Estimates from a network trained on simulations for possibly hypothetical materials (not calculations).

The (100) surface plane of barium metatantalate (space group Pmma, No. 51) was studied in ML-r2SCAN, where its predicted surface electronic gap equals 2.74 eV.
Within ML-r2SCAN, CsLiCdSe2 (space group I-4m2) is found to have a m_e* along c of 0.263 m_e.